ML estimates (not calculations)

ML-r2SCAN+rVV10 run on film of Ba2HfS4(001) on rhombohedral GeTe(11-20) (remark: this method failed a lab check) finished: work of separation = 0.5 J/m²
ML-r2SCAN+rVV10 run on Rb2AgTaS4 (Fddd), neutral Ag vacancy, Ag-rich finished: formation energy = 1.7 eV
ML-r2SCAN+rVV10 run on stack of two Bi monolayers (remark: this method failed a lab check) finished: work of separation = 0.37 J/m²
ML-r2SCAN+rVV10 run on orthorhombic BaCsAsS4 (Pnma, No. 62), at a temperature of 300 K finished: isotopically pure lattice thermal conductivity = 0.5 W/(m K)
ML-HSE06 with spin–orbit coupling run on In0.4375Ga0.5625As/Ge0.9375Sn0.0625 on InP(001) (remark: this method failed a lab check) finished: electron barrier from the first layer into the second = 0.0 eV
ML-HSE06 hybrid DFT run on tetragonal magnesium germanium nitride (I-42d, No. 122), germanium antisite on the nitrogen site (remark: further charges may be stable) finished: transition level above valence band (+1/0) = 1.6 eV
ML-r2SCAN meta-GGA run on orthorhombic Pd6Ta2Sc9Zr4Sr3 (Cmme, No. 67) finished: formation energy = -0.4 eV/atom
ML-r2SCAN+U run on NiZr2(PO4)2 (P21) finished: bulk modulus = 99 GPa
ML-r2SCAN with HSE06 band edges run on orthorhombic AlZnON (Pmc21, No. 26), aluminum-site tin (remark: further charges may be stable) finished: transition level above valence band (0/-1) = 3.2 eV
ML-r2SCAN with HSE06 band edges run on CuS2 on top of diamond(110) (remark: this method failed a lab check) finished: electron barrier = 3.5 eV
ML-r2SCAN meta-GGA run on monoclinic scandium arsenate (P21/c, No. 14) finished: electronic permittivity = 3.7
ML-r2SCAN+rVV10 with HSE06 band edges run on monolayer SnS supported on ZrC(100) (remark: this method failed a lab check) finished: electron barrier = 1.2 eV
ML-r2SCAN meta-GGA run on MnAlSi (F222), (001) surface finished: surface energy = 1.8 J/m2
ML-r2SCAN meta-GGA run on amorphous Si0.53Ge0.25In0.11Ga0.11Ox (remark: a learned potential made the glass) finished: static dielectric constant = 5.7
ML-r2SCAN with HSE06 band edges run on orthorhombic NH4VO3 (Pbcm, No. 57), hydrogen-site antimony, defect formation energy minimized over growth conditions (remark: further charges may be stable) finished: formation energy with Fermi level in mid gap = 2.0 eV
an ML model of the study of a defect (r2SCAN, against HSE06's band edges) run on cubic cadmium selenide (F-43m, No. 216), boron interstitial defect (remark: further charges may be stable) finished: defect's formation energy in mid-gap, under the growth that favours it = 3.1 eV